At the ML-r2SCAN+rVV10 level, AgSi₃Te₄ (space group R3̄m, no. 166) shows a 550 nm reflectance of 60.3 %.